- SrGeS2 [No. 139]: ML-HSE06 high-frequency dielectric constant ε∞ 9.5
- SrSn0.25Ti0.75O3/SrSnO3 on SrZrO3(001): an ML model of a dielectric-dependent hybrid + spin-orbit coupling (remark: this method failed a lab check) valence band offset Ev(SrSn0.25Ti0.75O3) − Ev(SrSnO3) 0.78 eV
- Rh3Co9Ga12In16 [No. 229]: ML-r²SCAN plasma frequency 2.40 eV
- Zr3HfRb8O12 (0 2 1) [No. 63], from the bulk band edges: ML-r²SCAN VBM depth below vacuum 3.66 eV